Approximate values from a learned model for known or invented materials (not calculations):

[ML-r²SCAN+rVV10] KZnSiAgTe2Se2 in Cm: widest phonon gap = 106 cm-1
[ML-r2SCAN] Pr2Zn3Ge3P7 in C2/m, no. 12: widest phonon gap = 18 cm-1
[ML-r2SCAN] Zr4CN3 in Pm-3m: widest phonon gap = 162 cm-1
[ML-r2SCAN] LiYU2O8 in Pbcn, no. 60: widest phonon gap = 7 cm-1